Properties predicted by machine learning for known or invented materials.

When the InAlN (In content 31.25%)–AlGaN (Al content 6.25%) heterointerface on a (0001) GaN substrate is calculated with ML-HSE06+SOC (remark: this method failed a lab check), the barrier height for holes going from In0.3125Al0.6875N to Al0.0625Ga0.9375N is 0.05 eV.

We ran ML-DFT (r2SCAN) on TiPd6Al5 (Immm) and found that its unscreened plasma frequency is 3.91 eV.

When a zinc(0001)/calcium titanate (001) stack is calculated with ML-r²SCAN+rVV10 with HSE06 band edges, the electron injection barrier is 0.25 eV.

When the (10-11) face of Be2Zr2Cl (P6_3/mmc, No. 194) is calculated with ML-DFT (r2SCAN), the vacuum work function is 3.64 eV.